Machine-learning estimates, not calculations

According to estimated HSE06, one C atom in place of a host Al atom adjacent to the Ni-on-Al substitution in corundum (Al2O3) has a complex binding energy for total charge -6 of 0.82 eV. According to ML-estimated HSE06, a substitutional vanadium impurity at the silicon site complexed with a substitutional fluorine impurity at the silicon site in 4H-carborundum [P63mc] has a pairing energy ((F_Si-vanadium_Si)⁰ from F_Si⁺¹ + vanadium_Si⁻¹, > 0 is attractive) of 1.15 eV. At the ML-estimated HSE06 level, the N_i-N_i pair in cubic CdTe shows a E_B (neutral) of 1.58 eV. According to surrogate HSE06, the first-neighbour pair formed by B substituting for W and Li at an interstitial site in 2H-WSe2 [P63/mmc] has a binding energy with pair and constituents neutral of 1.94 eV. At the surrogate HSE06 level, one F atom in place of a host N atom and Nb substituting for Ga on neighbouring sites in wurtzite GaN shows a pair binding energy at total charge +3 of -0.89 eV. According to estimated HSE06, a complex of the As-on-In substitution and a single B atom replacing In at nearest-neighbour separation in cubic InP [F-43m] has an association energy for As_In(0) + B_In(0) → As_In–B_In(0) of 0.13 eV. According to estimated HSE06, a Ca atom occupying a Hf site paired with interstitial Fe in monoclinic HfO2 has a binding energy of the pair in charge state +3 of 0.9 eV. At the ML-predicted HSE06 level, a single Ag atom replacing Be immediately neighbouring a single Cl atom replacing O in wurtzite BeO shows a binding energy of the pair in charge state -2 of 1.78 eV. According to ML-predicted HSE06, a complex of a V_Si vacancy and a Na atom at an interstitial site in diamond cubic Si has a binding energy of the pair in charge state +1 of 0.53 eV. According to estimated HSE06, a complex of Li substituting for Al and the Al vacancy in wurtzite AlN has a pair binding energy at total charge -1 of 0.69 eV. According to ML-HSE06, the first-neighbour pair formed by substitutional Mg on the Hf site and Al on the Si sublattice in hafnon (HfSiO4) has a stabilization energy of the pair in Al_Si(0) + Mg_Hf(+1) → Al_Si–Mg_Hf(+1) of 0.72 eV. At the surrogate HSE06 level, a Mn_Ga substitution next to phosphorus substituting for gallium in In0.5Ga0.5As, with In and Ga in alternate (001) planes (the real alloy is mostly random) shows a E_B (neutral) of 0.93 eV. According to ML-estimated HSE06, F substituting for As adjacent to the C_As substitutional defect in zinc-blende GaAs [F-43m] has an energy lowering upon pairing, C_As(-1) + F_As(0) → C_As–F_As(-1) of 0.22 eV. According to estimated HSE06, Cl at an O site paired with Fe at a Zn site in wurtzite ZnO has a neutral binding energy of 0.09 eV. At the estimated HSE06 level, substitutional Sb on the Si site paired with the Hf_Si substitutional defect at nearest-neighbour distance in alpha-quartz SiO2 shows a E_B (neutral) of 0.18 eV. According to surrogate HSE06, the Cl_N-V_N pair in c-BN has a complex binding energy for total charge +3 of -1.13 eV.